Task: estimate the ML model of a learned potential result for amorphous Ge37Si7Te43Se13.
Answer: ρ_mass 4.93 g/cc

Task: estimate the ML-r2SCAN with HSE06 band edges result for substitutional Li on the Cu site (LiCu) in BiCuO8W2 in P-1 (at the chemical potential limit most favorable to the defect) (remark: further charges may be stable).
Answer: E_form (EF at midgap) 0.21 eV